These calculated values have been blurred a little, so none is exact

When Zr on Ga's site next to interstitial H in beta-Ga2O3 in C2/m is calculated with approximate HSE06, the pair binding energy (EF at midgap, positive = bound) is -0.32 eV.